monoclinic Ag3Rh(PO4)2 (C2/m) | ML-r²SCAN | pressure coefficient of the band gap dE_g/dP: 24 meV/GPa
glassy 52.4GeO2-22Ga2O3-25.6ZrO2 (mol%) | ML-r²SCAN with HSE06's shift (remark: a learned potential made the glass; this method failed a lab check) | refractive index at a wavelength of 633 nm: 1.87